Calculated results with some random noise added

Within approximate HSE, the N<sub>O</sub>–Y<sub>Al</sub> pair in α-Al<sub>2</sub>O<sub>3</sub> (remark: N_O–Y_Al(+4) may not be converged; the host may rearrange around N_O–Y_Al(+3); the host may rearrange around N_O–Y_Al(+4)) is found to have an E(+4/+3) - E<sub>VBM</sub> of 0.52 eV.
Within approximate HSE, the Nb<sub>Hf</sub>–V<sub>Hf</sub> pair in monoclinic HfO<sub>2</sub> (P2<sub>1</sub>/c) (remark: Nb_Hf–v_Hf(-4) may not be converged; Nb_Hf–v_Hf(-5) may not be converged; Nb_Hf–v_Hf can rearrange into a lower defect; at or just beyond a band edge in HSE06) is found to have an E(−4/−5) - E<sub>VBM</sub> of 5.6 eV.
Within approximate HSE, interstitial Cu in diamond cubic Si (Fd-3m) is found to have an E(+1/0) - E<sub>VBM</sub> of 1.16 eV.
Within approximate HSE, W on Hf's site next to Y on Zr's site in HfZrO4 (Pc) (an ordered alloy) is found to have an E(−1/−2) - E<sub>VBM</sub> of 4.69 eV.